* Sr in Ni at 450 K: ML-DFT-r2SCAN grain boundary segregation free energy -2.21 eV
* Sb in Ti at 400 K: ML-DFT-r2SCAN grain boundary segregation free energy -0.33 eV
* Cd in W at 700 K: ML-DFT-r2SCAN grain boundary segregation free energy -1.44 eV
* Sr impurity in Mo at T = 600 K: ML-DFT-r2SCAN grain boundary segregation free energy -2.24 eV
* H impurity in Ag at T = 850 K: ML-DFT-r2SCAN grain boundary segregation free energy 0.01 eV
* Cl in Au at 700 K: ML-DFT-r2SCAN grain boundary segregation free energy -0.52 eV
* Ba impurity in Cu at T = 850 K: ML-DFT-r2SCAN grain boundary segregation free energy -2.26 eV
* Be impurity in Ir at T = 700 K: ML-DFT-r2SCAN grain boundary segregation free energy -0.67 eV
* I impurity in Ni at T = 650 K: ML-DFT-r2SCAN grain boundary segregation free energy -1.32 eV
* O impurity in Cu at T = 750 K: ML-DFT-r2SCAN grain boundary segregation free energy -0.81 eV
* Rh impurity in Pt at T = 850 K: ML-DFT-r2SCAN grain boundary segregation free energy 0.06 eV
* C impurity in Al at T = 500 K: ML-DFT-r2SCAN grain boundary segregation free energy -0.49 eV
* C impurity in W at T = 800 K: ML-DFT-r2SCAN grain boundary segregation free energy -2.80 eV
* Mg impurity in Cu at T = 600 K: ML-DFT-r2SCAN grain boundary segregation free energy -0.46 eV
* As impurity in Cu at T = 400 K: ML-DFT-r2SCAN grain boundary segregation free energy -0.64 eV
* Sr impurity in Rh at T = 550 K: ML-DFT-r2SCAN grain boundary segregation free energy -1.85 eV
* Zn impurity in Ag at T = 400 K: ML-DFT-r2SCAN grain boundary segregation free energy -0.13 eV
* F impurity in Ta at T = 900 K: ML-DFT-r2SCAN grain boundary segregation free energy -1.36 eV
* Sc in Ni at 900 K: ML-DFT-r2SCAN grain boundary segregation free energy -0.90 eV
* H impurity in Ru at T = 600 K: ML-DFT-r2SCAN grain boundary segregation free energy -0.50 eV
* P impurity in Ru at T = 550 K: ML-DFT-r2SCAN grain boundary segregation free energy -1.42 eV
* molybdenum in hexagonal close-packed cobalt at 700 K: ML-DFT-r2SCAN grain boundary segregation free energy -0.25 eV
* In impurity in Rh at T = 750 K: ML-DFT-r2SCAN grain boundary segregation free energy -0.52 eV
* Sn impurity in Rh at T = 800 K: ML-DFT-r2SCAN grain boundary segregation free energy -0.53 eV
* Cd in Au at 700 K: ML-DFT-r2SCAN grain boundary segregation free energy -0.23 eV
* Fe impurity in Ir at T = 700 K: ML-DFT-r2SCAN grain boundary segregation free energy -0.15 eV
* O in Pd at 600 K: ML-DFT-r2SCAN grain boundary segregation free energy -0.55 eV
* In in Al at 450 K: ML-DFT-r2SCAN grain boundary segregation free energy -0.52 eV
* Te impurity in Ti at T = 450 K: ML-DFT-r2SCAN grain boundary segregation free energy -0.47 eV
* I impurity in Rh at T = 400 K: ML-DFT-r2SCAN grain boundary segregation free energy -1.37 eV
* K impurity in Pt at T = 850 K: ML-DFT-r2SCAN grain boundary segregation free energy -1.24 eV
* Sn impurity in Al at T = 450 K: ML-DFT-r2SCAN grain boundary segregation free energy -0.67 eV